Within ML-r2SCAN+rVV10, a Ru(11-20) contact to 1L-GaS is found to have a work of separation without relaxation of 1.66 J/m2.

Within ML-r2SCAN+rVV10, a NiAl(110) contact to 1L-Bi₂Te₃ is found to have a work of separation without relaxation of 1.00 J/m2.

Within ML-r2SCAN+rVV10, a Ti₂CCl₂ contact to 1L-PdSe₂ is found to have a work of separation without relaxation of 0.22 J/m2.

Within ML-r2SCAN+rVV10, a TiTe₂ contact to 1L-GeSe is found to have a work of separation without relaxation of 0.33 J/m2.

an Al(111) contact to 1L-PdSe₂ was studied in ML-r2SCAN+rVV10, where its work of separation without relaxation equals 2.28 J/m2.

monolayer ZrSe2 on TiSe2 was studied in ML-r2SCAN+rVV10, where its work of separation without relaxation equals 0.25 J/m2.

monolayer α-In2Se3 (tetrahedral In down) on Pb(100) was studied in ML-r2SCAN+rVV10, where its work of separation without relaxation equals 0.28 J/m2.

Within ML-r2SCAN+rVV10, an As(0001) contact to 1L-Bi₂Se₃ is found to have a work of separation without relaxation of 0.28 J/m2.

Within ML-r2SCAN+rVV10, a Ru(11-20) contact to 1L-α-In₂Se₃ (octahedral In down) is found to have a work of separation without relaxation of 4.66 J/m2.

an Ir(100) contact to 1L-BiOI was studied in ML-r2SCAN+rVV10, where its work of separation without relaxation equals 0.97 J/m2.

a Mg(10-10) contact to 1L-SnS₂ was studied in ML-r2SCAN+rVV10, where its work of separation without relaxation equals 7.20 J/m2.

Within ML-r2SCAN+rVV10, a Zn(0001) contact to 1L-MoSe₂ is found to have a work of separation without relaxation of 0.46 J/m2.

an Au(110) contact to 1L-BiOBr was studied in ML-r2SCAN+rVV10, where its work of separation without relaxation equals 0.45 J/m2.

monolayer Sb2Te3 on NiAl(110) was studied in ML-r2SCAN+rVV10, where its work of separation without relaxation equals 1.02 J/m2.

a NbC(100) contact to 1L-SnS was studied in ML-r2SCAN+rVV10, where its work of separation without relaxation equals 0.76 J/m2.

Within ML-r2SCAN+rVV10, a TiN(100) contact to 1L-SnS is found to have a work of separation without relaxation of 0.74 J/m2.